Estimates, from a fitted model

Columns: ML-estimated bulk modulus [GPa]; ML-estimated melting point [K]; ML-estimated volume per atom [Å³]
Fe2W3N is 336, 2002, 12.2
Nb2NC is 310, 3060, 10.8
Ru5La6 is 76, 1293, 24
monoclinic MnAsSe [P21/c, #14] is 43.1, 1194, 20
Dy3Ge3IO10 is 114, 1836, 15.2
EuCsAs4Co4 is 46.5, 1386, 19.7
SeGe3 is 37.5, 821, 23
ScCo10Mo2 is 206, 1541, 12.1
TmIr2Ge2 is 168, 1964, 17.1
GdRu4As12 [Im-3] is 134, 1509, 18.1
S(FeSb3)4 is 89, 1072, 22
SmYO3 is 150, 2478, 14.5
Na2SrSiO4 is 75, 1659, 13.4
ScRuSe is 125, 1800, 17.6
GdCuPO [R-3m] is 120, 1776, 15.2
RbEuF3 is 41.5, 1278, 20